Surrogate-model predictions

According to estimated HSE06, Bi on Si's site next to interstitial Fe in silicon has a stabilization energy of the pair in Bi_Si(+1) + Fe_i(+1) → Bi_Si–Fe_i(+2) of -0.37 eV.

According to surrogate HSE06, a nearest-neighbor pair of carbon replacing a germanium atom and an As_Ge substitution in rutile GeO2 (remark: shallow levels aren't counted) has a ε(+2/+1) − E_V of 0 eV.

According to ML-predicted HSE06, Cl at a site normally held by P directly beside substitutional Se on the P site in zinc-blende InP has a neutral binding energy of 0.16 eV.

At the surrogate HSE06 level, substitutional Fe on the Hf sublattice next to interstitial H in monoclinic HfO2 [P21/c] shows a Fermi-level-dependent binding energy at the conduction band's bottom of -0.29 eV.